At room temperature, Cs<sub>2</sub>GeSe<sub>3</sub> has an ML-estimated thermal conductivity of 0.61 W/(m K).
At room temperature, Mg<sub>0.7</sub>Al<sub>0.138</sub>Rh<sub>0.012</sub>Li<sub>0.15</sub>B<sub>2</sub> has an ML-estimated shear modulus of 111 gigapascals.
At room temperature, BeInSiO<sub>5</sub>H has an ML-estimated static dielectric constant of 9.5.
At room temperature, Rb0.3Tl1.7MnS2O14H12 has an ML-estimated band gap of 3.2 eV.
At room temperature, Mn<sub>2</sub>K<sub>2</sub>Si<sub>2</sub>O<sub>7</sub> has an ML-estimated bulk modulus B of 93 GPa.
At room temperature, SnAgRbSe<sub>3</sub> has an ML-estimated indentation hardness of 2.7 GPa.
At room temperature, YNaBr<sub>4</sub>O<sub>12</sub> [Cc] has an ML-estimated band gap of 5.0 eV.
At room temperature, GaF<sub>5</sub> has an ML-estimated formation energy of -1.83 eV per atom.
At room temperature, SiMoO<sub>4</sub> has an ML-estimated formation energy of -2.51 eV per atom.
At room temperature, Rb3RuBr3Cl3 has an ML-estimated Debye temperature of 124 K.
At room temperature, La<sub>0.96</sub>Nb<sub>0.04</sub>Ga<sub>2</sub>Rh<sub>2</sub> has an ML-estimated Debye temperature of 209 K.
At room temperature, Na21Rb3Te12O16 has an ML-estimated thermal conductivity of 1.23 W/(m K).